Surrogate-model predictions

Calculations on cubic LuS (100) on a tetragonal ZnGa₂S₄ (100) substrate with ML-estimated r²SCAN+rVV10 (remark: this method failed a lab check: work of separation) yield a work of separation W_sep of 1.15 J m-2. Calculations on the V (110)/Sn-terminated Zr₂SnC (0001) interface with ML-estimated r²SCAN+rVV10 (remark: this method has passed no lab check, and failed one on pairs that react) yield a work of separation W_sep of 3.69 J m-2. With ML-estimated r²SCAN+rVV10, we obtain for tetragonal Hf₂Ge (112) on a rhombohedral B₆As (01-12) substrate (remark: this method failed a lab check: work of separation) a work of separation W_sep of 3.6 J m-2. With ML-estimated r²SCAN+rVV10, we obtain for cubic GaN (110) on a cubic HfO₂ (110) substrate a work of separation W_sep of 1.72 J m-2. Calculations on Fm-3m HfB12(100) on P63/mmc Mg(10-10) with ML-estimated r²SCAN+rVV10 yield a work of separation W_sep of 2.74 J m-2. Calculations on hexagonal Zr (0001) on a cubic ScRh₃ (111) substrate with ML-estimated r²SCAN+rVV10 yield a work of separation W_sep of 4.77 J m-2. With ML-estimated r²SCAN+rVV10, we obtain for rhombohedral LiPb (01-12) on a tetragonal InGaSb₂ (112) [zincblende (110)] substrate (remark: this method failed a lab check: work of separation) a work of separation W_sep of 0.76 J m-2. Calculations on cubic BaNbO₃ (110) on a rhombohedral NaInSe₂ (11-20) substrate with ML-estimated r²SCAN+rVV10 (remark: this method failed a lab check: work of separation) yield a work of separation W_sep of 1.56 J m-2.